Tl(0001) on AlF3(01−12) (rhombohedral trifluoride structure) was studied in ML-r2SCAN+rVV10 with HSE06 band edges, where its barrier height Φ_Bn equals 1.30 eV.